formula; space group; case; method; remark; result
Hg2CdTe2S; Cmc21; interstitial Se; an ML model of the study of a defect (r2SCAN+rVV10, against HSE06's band edges); further charges may be stable; energy of formation of the defect with the Fermi energy at the gap centre, in the growth limit that favours it 1.27 eV
orthorhombic Cs₂UO₃(SeO₃); Pnma; (011) surface; ML-r2SCAN meta-GGA; -; E_surf 0.24 J/m²
crystalline Hf₃WN₄/amorphous ZrO₂, with 4.5 O/nm² at the interface; -; -; ML-r2SCAN meta-GGA; a learned potential made the glass; rigid work of separation 5.53 J/m²
orthorhombic ScIn₂; Cmcm; -; ML-BEEF-vdW; -; ΔHf -0.43 eV/atom
Ti₂Ga on an AlN(101̄0) substrate; -; -; ML-r2SCAN with HSE06 band edges; this method failed a lab check; barrier height ΦBn 2.34 eV
amorphous Ga86Sr14 oxide; -; -; an ML model of a learned potential; -; density ρ 4.23 g cm⁻³
(010)-oriented orthorhombic P₁₂O₂₅ surface; Pmn2₁; -; ML-r2SCAN meta-GGA; -; ionization potential 7.87 eV
tetragonal Rh₄IrIn₅; P4/mmm; -; ML-r2SCAN meta-GGA; -; ΔHf -0.45 eV/atom
(010)-oriented monoclinic KTi₃Mo₁₀Se₂₆ surface; Pm; -; ML-RPBE; -; RPBE Ead(OH) 0.95 eV
tetragonal Nb₈W₇Sn₃B₆; I4/mcm; -; ML-r2SCAN meta-GGA; -; bulk modulus K 226 GPa
cubic Ca₆PtO₈; Fm3̄m; -; ML-r2SCAN meta-GGA; -; optical dielectric constant 3.74
(101̄1)-oriented trigonal ordered Ba₀.₅Ca₀.₅InNiO₄ surface; P3; -; ML-r2SCAN+U; -; ionization potential 4.68 eV
P-3m1 ZrTe2(0001) on Pm-3m Sr3BiN(110); -; -; ML-r2SCAN+rVV10 with HSE06 band edges; this method failed a lab check; barrier height ΦBn 0.83 eV
amorphous Hf68Al23Si6La3 oxide; -; -; ML-r2SCAN+rVV10; a learned potential made the glass; formation energy relative to the pure elements -3.59 eV/atom
TiSi₂(111) [Fddd] deposited on hexagonal InGaO₃(112̄0); -; -; ML-r2SCAN+rVV10; this method failed a lab check; W_sep 1.64 J/m²
P2/c Lu2WO6(001) on F-43m BAs(110); -; -; ML-r2SCAN+rVV10; this method failed a lab check; W_sep 1.73 J/m²